Estimates, from a fitted model

Table. ML-estimated band gap [electron volts].
Mo4PdS7O28 2.03
AgAs3Cl2O8Si2 3.82
BaCu1.75Ag0.25GeS4 2.49
CeS0.9Se0.1F 2.06
CrCu2H5O10Sn2 2.50
NdLi2H7Pt 2.17
I3NaPd 1.41
H6NO4Sb 4.34